A fitted model's guesses for known or invented materials.

With ML-DFT (r2SCAN), we obtain for the La-Pd-Ag compound LaPdAg₄ in #216 a single-crystal elastic constant C44 of 27 GPa.
With ML-DFT (r2SCAN), we obtain for barium dihydride (BaH₂) in #12 a single-crystal elastic constant C44 of 18 GPa.
Calculations on DyRuSi (dysprosium ruthenium silicide) in #62 with ML-DFT (r2SCAN) yield a single-crystal elastic constant C44 of 71 GPa.
With ML-DFT (r2SCAN), we obtain for the Zr-Mo-Ir compound Zr₂MoIr in #225 a single-crystal elastic constant C44 of 69 GPa.
With ML-r2SCAN+rVV10 and r2SCAN, we obtain for CuCrZrS₄ (copper chromium zirconium sulfide) in #3 a single-crystal elastic constant C44 of 35 GPa.
With ML-r2SCAN+rVV10 and r2SCAN, we obtain for MgHgZn2Se4 in I-42m a single-crystal elastic constant C44 of 29 GPa.
With ML-DFT (r2SCAN), we obtain for the Y-Ir-Al compound Y₂IrAl₃ in #194 a single-crystal elastic constant C44 of 85 GPa.
With ML-r2SCAN+rVV10, we obtain for the La-Pt-Al compound La₂PtAl in #160 a single-crystal elastic constant C44 of 10 GPa.
With ML-DFT (r2SCAN), we obtain for the Ca-Zn-Cr-Ir compound Ca₆Zn₂CrIr₄ in #14 a single-crystal elastic constant C44 of 32 GPa.
Calculations on the La-Co-Rh compound La₂Co₃Rh₃ in #47 with ML-DFT (r2SCAN) yield a single-crystal elastic constant C44 of 43 GPa.
Calculations on Sr₂La₂Mg₂Cu₃Si₉Ni₄ in #99 with ML-DFT (r2SCAN) yield a single-crystal elastic constant C44 of 68 GPa.
With ML-DFT (r2SCAN), we obtain for the Ir-Zn compound IrZn₃ in #59 a single-crystal elastic constant C44 of 43 GPa.
With ML-DFT (r2SCAN), we obtain for NaLiCN2 in Pmn21 a single-crystal elastic constant C44 of 14 GPa.
With ML-r2SCAN+rVV10, we obtain for VTa₂As₂S₄ in #160 a single-crystal elastic constant C44 of 10 GPa.
Calculations on CuInHfTe₃ (copper indium hafnium telluride) in #11 with ML-DFT (r2SCAN) yield a single-crystal elastic constant C44 of 17 GPa.
Calculations on arsenic(II) sulfide (AsS) in #225 with ML-r2SCAN+rVV10 yield a single-crystal elastic constant C44 of 15 GPa.
With ML-DFT (r2SCAN), we obtain for the Ni-Pt-Sn compound Ni₃PtSn₄ in #6 a single-crystal elastic constant C44 of 67 GPa.
Calculations on CaZn₃Sn₄O₁₂ (calcium zinc tin oxide) in #204 with ML-DFT (r2SCAN) yield a single-crystal elastic constant C44 of 79 GPa.
Calculations on Au₂Rh₂Pt₇AlCa₅ in #166 with ML-DFT (r2SCAN) yield a single-crystal elastic constant C44 of 43 GPa.
With ML-DFT (r2SCAN), we obtain for WBeTa₂BaO₁₀ in #8 a single-crystal elastic constant C44 of 65 GPa.
Calculations on GaCa₆GeN₂ in #225 with ML-DFT (r2SCAN) yield a single-crystal elastic constant C44 of 43 GPa.
With ML-r2SCAN+U+rVV10, we obtain for CsCr(NH₃)₆(ClC₄)₂Cl₂ in #148 a single-crystal elastic constant C44 of 6 GPa.
Calculations on Ga₂Zn₁₁Al₄EuBa₂ in #12 with ML-DFT (r2SCAN) yield a single-crystal elastic constant C44 of 41 GPa.
With ML-DFT (r2SCAN), we obtain for SnSc₇Cl₁₂ (tin scandium chloride) in #148 a single-crystal elastic constant C44 of 16 GPa.
Calculations on Pd₅Ga₅Sc₃MgSr₂ in #1 with ML-DFT (r2SCAN) yield a single-crystal elastic constant C44 of 34 GPa.
Calculations on Y₆PtI₁₀ (yttrium platinum iodide) in #2 with ML-r2SCAN+rVV10 yield a single-crystal elastic constant C44 of 13 GPa.
Calculations on HfFe4Ge2 in P42/mnm with ML-DFT (r2SCAN) yield a single-crystal elastic constant C44 of 59 GPa.
With ML-r2SCAN+U, we obtain for CoAsPO4 in C2 a single-crystal elastic constant C44 of 27 GPa.
With ML-r2SCAN+rVV10, we obtain for the Sr-Mg-Mn-Bi compound Sr₄MgMn₃Bi₈ in #164 a single-crystal elastic constant C44 of 22 GPa.
Calculations on the Ti-Zn-In-Pd compound Ti₄ZnIn₃Pd₁₂ in #12 with ML-DFT (r2SCAN) yield a single-crystal elastic constant C44 of 58 GPa.
Calculations on LaY2In3Rh2Cu in Amm2 with ML-DFT (r2SCAN) yield a single-crystal elastic constant C44 of 37 GPa.
Calculations on SrLaIr₂Si₄ (strontium lanthanum iridium silicide) in #38 with ML-DFT (r2SCAN) yield a single-crystal elastic constant C44 of 53 GPa.